Surrogate-model predictions for real and hypothetical materials (not first-principles results):

amorphous Ta0.55Ba0.35Nb0.1O1.975 by ML-r²SCAN+rVV10 (remark: a learned potential made the glass) => ΔE_form -3.2 eV per atom
RaBi6O4(PO4)4 in P-1 by ML-HSE06 hybrid DFT => electronic part of the relative permittivity (ε_el) 4.0
interface between Zr3Fe and CdZnTe2 (001) by ML-r2SCAN meta-GGA => interfacial energy per unit area (γ_int) -0.1 J/m^2
Zr2RhAu in Amm2 by ML-r2SCAN meta-GGA => estimated energy gap 0.0 eV
KBaTaO4 in I4mm by ML-HSE06 hybrid DFT (remark: without LO-TO splitting) => top zone-centre optical mode 663 cm⁻¹
interface of β-Al0.25In0.25Ga1.5O3 with β-In0.5Al1.5O3, (001) orientation, at the in-plane lattice constant of β-Al1.25In0.5Ga0.25O3 by an ML model of a dielectric-dependent hybrid + SOC (remark: this method failed a lab check) => conduction band lineup (β-Al1.5In0.5O3 measured from β-Al0.25In0.25Ga1.5O3) 0.8 eV
lanthanum (La) in P63/mmc, dilute Nb solute by ML-r2SCAN meta-GGA => solution energy relative to the elemental solute 1.2 eV
interface between Er2Pt and α-Ga2O3 (0001) by ML-r²SCAN with HSE06 band edges (remark: this method failed a lab check; 4f levels left out) => φ_Bn -0.1 eV